Ca3Ti9FeSb3N6 (Pmmm) by ML-r²SCAN → shear modulus 70 GPa
CaYCrNbO6 (Pc) by ML-r²SCAN → shear modulus 78 GPa